# Machine-learning estimates for possibly hypothetical materials

ML-r²SCAN+rVV10 with HSE06 band edges gives the Ta2Si(101)/SnO(001) interface (remark: this method failed a lab check) a hole barrier height of 0.34 eV.

ML-r²SCAN gives Cr2Ni7Mo14W (R-3m) a reflectance at a wavelength of 650 nm of 64.7 %.

ML-r²SCAN+rVV10 and r²SCAN gives SeOF2 (P21) a highest piezoelectric harvester figure of merit of 3.63 GPa.

ML-r²SCAN gives CdPdO3 (P-1) a magnetic moment per atom of 0.000 Bohr magnetons per atom.